Surrogate-model predictions

When an indium–silicon defect pair (In_C–Si_C) in diamond (C) is calculated with surrogate DFT-HSE06 (remark: shallow levels aren't counted), the (0/-1) level relative to the valence band maximum is 3.01 eV. When N on O's site next to interstitial Co in rutile TiO2 in P42/mnm is calculated with ML-predicted DFT-HSE06, the association energy (positive means attraction) for neutral defects is 2.19 eV.